Machine-learning estimates, not calculations

ML-HSE06 run on polar orthorhombic HfO2, complex of a Sn_Hf substitution and interstitial F (remark: shallow levels aren't counted) finished: 0/-1 level, VBM-referenced = 1.2 eV
estimated HSE06 run on 4H-SiC in P63mc, nearest-neighbour configuration of a single Ag atom replacing C and a single Al atom replacing C (remark: shallow levels aren't counted) finished: transition level above valence band (0/-1) = 1.68 eV
estimated HSE06 run on wurtzite ZnO, interstitial Pd atom in the +2 charge state finished: migration barrier = 0.88 eV
ML-predicted HSE06 run on Hf0.5Zr0.5O2 in hafnia's polar orthorhombic form, with Hf and Zr in alternate (001) planes, La in place of one Hf atom next to substitutional Sb on the Zr sublattice finished: stabilization energy of the pair in La_Hf(-1) + Sb_Zr(-1) → La_Hf–Sb_Zr(-2) = 0.08 eV